ML estimates for known or invented materials:

| Formula | Functional | Remark | Work of separation [J/m²] |
|---|---|---|---|
| Ni2Si(100) with a Zn(0001) overlayer | ML-r²SCAN+rVV10 | this method failed a lab check | 2.35 |
| NiGe(210) with an Au(001) overlayer | ML-r²SCAN+rVV10 | this method failed a lab check | 2.28 |
| Al-terminated LiAlO2(101) with a W(110) overlayer | ML-r²SCAN+rVV10 | this method failed a lab check | 2.12 |
| AgMg(110) on GeO2(0001) (quartz structure) | ML-r²SCAN+rVV10 | this method failed a lab check | 0.72 |
| B-terminated MoB2(0001) with a Pd(001) overlayer | ML-r²SCAN+rVV10 | this method failed a lab check | 4.09 |
| Fe(110) on TiSi2(111) (C49 structure) | ML-r²SCAN+rVV10 | this method failed a lab check | 3.77 |
| ZrN(110) with a K(110) overlayer | ML-r²SCAN+rVV10 | this method failed a lab check | 1.10 |
| BaO(110) with a Cu3Au(111) overlayer | ML-r²SCAN+rVV10 | this method failed a lab check | 1.06 |
| CuAu(101) on NbC(110) (rock salt structure) | ML-r²SCAN+rVV10 | this method failed a lab check | 3.00 |
| ReO3(110) with a Pb(111) overlayer | ML-r²SCAN+rVV10 | this method failed a lab check | 0.60 |
| Y2Si2O7(110) with a CuZn(110) overlayer | ML-r²SCAN+rVV10 | this method failed a lab check | 0.80 |
| MoSi2(001) with a Sb(0001) overlayer | ML-r²SCAN+rVV10 | this method failed a lab check | 0.98 |
| HfSi2(111) with a Pt(111) overlayer | ML-r²SCAN+rVV10 | this method failed a lab check | 4.36 |
| ReB2(11−20) with a CuPd(110) overlayer | ML-r²SCAN+rVV10 | this method failed a lab check | 4.37 |
| ZrSi(210) with an In(101) overlayer | ML-r²SCAN+rVV10 | this method failed a lab check | 1.63 |
| LaB6(111) with a Cd(0001) overlayer | ML-r²SCAN+rVV10 | this method failed a lab check | 0.88 |
| VB(101) with a Cu(001) overlayer | ML-r²SCAN+rVV10 | this method failed a lab check | 3.66 |
| Co(0001) on N-ended Ta2N(−12−11) (ε-Fe2N structure) | ML-r²SCAN+rVV10 | this method failed a lab check | 3.65 |
| Al2SiO5(101) with a Ga(010) overlayer | ML-r²SCAN+rVV10 | this method failed a lab check | 0.65 |
| V-terminated V2AlC(0001) with a Cd(0001) overlayer | ML-r²SCAN+rVV10 | this method failed a lab check | 2.90 |
| LiNbO3(11−20) with a La(001) overlayer | ML-r²SCAN+rVV10 | this method failed a lab check | 2.19 |
| Mo-terminated MoC(0001) with a TiAl(101) overlayer | ML-r²SCAN+rVV10 | this method failed a lab check | 4.42 |
| rutile-type SiO2(110) with a Pb(001) overlayer | ML-r²SCAN+rVV10 | this method failed a lab check | 0.45 |
| MoO2(010) with a Tl(0001) overlayer | ML-r²SCAN+rVV10 | this method failed a lab check | 0.64 |